A fitted model's guesses for materials that may not exist (not simulated directly)

crystal, space group, method, r2SCAN gap without the coupling [eV]
BaZnBi3F19, Immm, ML-r2SCAN meta-GGA, 2.3